formula; symmetry; system; method; remark; transition level above valence band (+1/0) [eV]
Cs2Hg3I8; Cm; missing I atom; ML-DD-RSH-CAM; further charges may be stable; 2.38
Cd3ZnSe4; P-43m; Se on the Zn site; ML-DD-RSH-CAM; further charges may be stable; 0.78
Cd4BeS5; I-4; Al on Be's site; ML-r2SCAN with HSE06 band edges; further charges may be stable; 2.58
Ag2V4O11 (silver vanadium oxide); C2/m; Sr at the Ag position; ML-r2SCAN with HSE06 band edges; further charges may be stable; 1.92
Sc2TiS5; C2/m; S on the Ti site; ML-r2SCAN with HSE06 band edges; further charges may be stable; 0.46
Ca5SeS4; I4/mmm; Se interstitial; ML-HSE06; further charges may be stable; 0.45
scheelite-type SrZnF4; -; S at the F position; ML-HSE06; further charges may be stable; 3.36
Na2MgB4N4H20; I41/a; missing N atom; ML-HSE06; further charges may be stable; 3.69
CaGeN2; P21/c; Sm at the Ca position; ML-r2SCAN with HSE06 band edges; "further charges may be stable; 4f levels left out"; 3.35
Ba6Pd5O15; C2; C at the O position; ML-r2SCAN with HSE06 band edges; further charges may be stable; 0.98
SbPO4 (antimony(III) phosphate); P21/m; missing O atom; ML-HSE06; further charges may be stable; 1.80
TiO2; Pbca; interstitial H; ML-HSE06; further charges may be stable; 3.75
Rh2O3(II)-type gallia; -; Ni at the Ga position; ML-HSE06; further charges may be stable; 1.20
Ba8Mn4Al4Se15S5; Cmc21; H interstitial; ML-r2SCAN with HSE06 band edges; further charges may be stable; 0.97
ZnAl2GeN4; I-42m; Li at the Zn position; ML-HSE06; further charges may be stable; 0.14
RbAgSe4; P212121; I on Se's site; ML-DD-RSH-CAM; further charges may be stable; 0.92
Ca7Mn(AlO3)6; R-3; Mn on Ca's site; ML-HSE06; further charges may be stable; 1.82
Bi4Te5S; R-3m; S on the Bi site; ML-DD-RSH-CAM; further charges may be stable; 0.25
Pb5Ti5O14; P1; F at the O position; ML-HSE06; further charges may be stable; 0.91
Mg3Zn6Te3Se4S2; P21/m; W on Zn's site; ML-r2SCAN with HSE06 band edges; further charges may be stable; 1.31
Cu2HfO5; C2/m; Mg at the Cu position; ML-HSE06; further charges may be stable; 0.63
Ag2InGaO4; P-3m1; C at the O position; ML-r2SCAN with HSE06 band edges; further charges may be stable; 0.81
Ca3VN3; Cmcm; C at the N position; ML-r2SCAN with HSE06 band edges; further charges may be stable; 0.18
CsNp(SO4)2; P21/c; Cl at the O position; ML-r2SCAN with HSE06 band edges; further charges may be stable; 1.74